MnRu5Ir6 in Cmmm, No. 65
functional: ML-DFT-r2SCAN
heat of formation: -0.08 eV per atom

Sr3ZrGeSi2 in Imm2, No. 44
functional: ML-DFT-r2SCAN
estimated bandgap energy: 0.00 eV

BaYbHf2O6 in P21
functional: ML-DFT-r2SCAN
incompressibility: 163 GPa

CsInS4(001) in P4/nbm, No. 125
functional: ML-DFT-r2SCAN
valence band maximum below the vacuum level: 2.14 eV